Estimated by a model fitted to DFT

surrogate r2SCAN+rVV10 gives ZnAl2S4(111) on top of CdBr2(0001) [4H polytype] a work of separation of 0.5 J/m².

surrogate r2SCAN+rVV10 predicts that I4/mmm NbPd3(112) on Pnma GdScO3(110) (remark: this method failed a lab check: work of separation) has a work of separation of 2.1 J/m².

surrogate r2SCAN+rVV10 predicts that OsSi(110) on top of MgV2O6(001) has a work of separation of 1.4 J/m².

surrogate r2SCAN+rVV10 gives NbIr3(110) on top of Hf3Ge(110) a work of separation of 6.4 J/m².